## cubic AlZnAgMg (F-43m)
ML-r2SCAN meta-GGA results
compression modulus: 80 GPa